Crystal; Method; Schottky barrier to the conduction band [eV]
Sn (100) coating on Na₂O (111) (antifluorite structure); ML-r2SCAN+rVV10 with HSE06 band edges; 2.13